Estimates for ideal, clean interfaces

Q: What does estimated r2SCAN+rVV10 give for a film of Sc2S3(001) on LaCuOSe(101)?
A: The work per unit area to separate the interface into two free surfaces is 0.86 J/m^2.

Q: What does estimated r2SCAN+rVV10 give for a film of ZrTe(10-10) on LaPb3(110)?
A: The work per unit area to separate the interface into two free surfaces is 0.85 J/m^2.

Q: What does estimated r2SCAN+rVV10 give for a film of ThNi2(0001) on CrSb(0001)?
A: The work per unit area to separate the interface into two free surfaces is 4.42 J/m^2.

Q: What does estimated r2SCAN+rVV10 give for I-42m V3S(101) on P4/mbm Nb3Si2(110)?
A: The work per unit area to separate the interface into two free surfaces is 4.2 J/m^2.

Q: What does estimated r2SCAN+rVV10 give for Cu(111) on BeO(11−20) (wurtzite structure) (remark: this method failed a lab check: a work of adhesion's change between two substrates)?
A: The reversible work per unit area to separate the interface into two free surfaces is 0.72 J/m^2.

Q: What does estimated r2SCAN+rVV10 give for a film of Y2C(10-14) on Au(110)?
A: The work per unit area to separate the interface into two free surfaces is 3.22 J/m^2.

Q: What does estimated r2SCAN+rVV10 give for a film of Co2Si(100) on Ni3C(11-23)?
A: The work per unit area to separate the interface into two free surfaces is 4.3 J/m^2.

Task: estimate the estimated r2SCAN+rVV10 result for a film of ZrMo2(110) on Si(110) (remark: this method failed a lab check: work of separation).
Answer: work per unit area to separate the interface into two free surfaces 4.53 J/m^2

Task: estimate the estimated r2SCAN+rVV10 result for R-3 Mo3Te4(01-12) on I4/mmm MoSi2(001).
Answer: work per unit area to separate the interface into two free surfaces 0.89 J/m^2

Task: estimate the estimated r2SCAN+rVV10 result for a film of Dy(10-10) on Li3N(10-10) (remark: this method failed a lab check: work of separation).
Answer: work per unit area to separate the interface into two free surfaces 1.49 J/m^2

Q: What does estimated r2SCAN+rVV10 give for a film of Ca2SnO4(010) on CsCuO(110)?
A: The work per unit area to separate the interface into two free surfaces is 1.02 J/m^2.

Task: estimate the estimated r2SCAN+rVV10 result for a film of Ti5Se4(100) on Ba3MgNb2O9(11-20) (remark: this method failed a lab check: work of separation).
Answer: work per unit area to separate the interface into two free surfaces 1.1 J/m^2

Q: What does estimated r2SCAN+rVV10 give for a film of Nb3Pt(100) on Hf(0001)?
A: The work per unit area to separate the interface into two free surfaces is 4.49 J/m^2.

Q: What does estimated r2SCAN+rVV10 give for a film of RuAl(100) on Cu2SnS3(010) (remark: this method failed a lab check: work of separation)?
A: The work per unit area to separate the interface into two free surfaces is 3.74 J/m^2.

Q: What does estimated r2SCAN+rVV10 give for a film of Si2N2O(110) on B(01-12)?
A: The work per unit area to separate the interface into two free surfaces is 3.56 J/m^2.

Task: estimate the estimated r2SCAN+rVV10 result for a film of SrTiO3(100) on PtP2(100).
Answer: work per unit area to separate the interface into two free surfaces 1.21 J/m^2

Task: estimate the estimated r2SCAN+rVV10 result for a film of TaN(11-20) (P-6m2) on YSe(100).
Answer: work per unit area to separate the interface into two free surfaces 1.94 J/m^2

Task: estimate the estimated r2SCAN+rVV10 result for Im-3m Fe(110) on P63/mmc InSe(0001) (remark: this method failed a lab check: work of separation).
Answer: work per unit area to separate the interface into two free surfaces 1.08 J/m^2

Task: estimate the estimated r2SCAN+rVV10 result for a film of CoSi(100) on Ag(111).
Answer: work per unit area to separate the interface into two free surfaces 2.24 J/m^2

Task: estimate the estimated r2SCAN+rVV10 result for Cmcm HfGe2(010) on P212121 As2O5(100) (remark: this method failed a lab check: work of separation).
Answer: work per unit area to separate the interface into two free surfaces 3.33 J/m^2

Q: What does estimated r2SCAN+rVV10 give for a film of NbIr(110) on Mg(0001)?
A: The work per unit area to separate the interface into two free surfaces is 3.08 J/m^2.

Task: estimate the estimated r2SCAN+rVV10 result for a film of ZrC(100) on RbCaF3(100) (remark: this method failed a lab check: work of separation).
Answer: work per unit area to separate the interface into two free surfaces 0.67 J/m^2

Task: estimate the estimated r2SCAN+rVV10 result for a film of ZnPtF6(12-32) on hexagonal CdSe(10-10).
Answer: work per unit area to separate the interface into two free surfaces 0.79 J/m^2

Q: What does estimated r2SCAN+rVV10 give for Pb(001) in contact with orthorhombic perovskite-type LaInO3(001) (remark: this method failed a lab check: a work of adhesion's change between two substrates)?
A: The reversible work per unit area to separate the interface into two free surfaces is 0.6 J/m^2.